Estimates for ideal, clean interfaces

At the estimated r2SCAN+rVV10 level, a cubic ScSe(100)/hexagonal LaCu₂(101̄0) junction shows a work of separation of 1.46 J m-2.

According to estimated r2SCAN+rVV10, Cmcm ZrTe5(010) on R-3m Sr2NBr(0001) (remark: this method failed a lab check: work of separation) has a work of separation of 0.42 J m-2.